These calculated values have been blurred a little, so none is exact

We ran approximate HSE06 on the Ca-on-Ga substitution directly beside a single Zn atom replacing Ga in wurtzite GaN and found that its -1/-2 transition level relative to the CBM (downward) is 1.97 eV.
When a nearest-neighbor pair of substitutional Ca on the Al sublattice and Ca in place of one Al atom in α-Al2O3 is calculated with approximate HSE06, the ε(-1/-2) − E_V is 1.64 eV.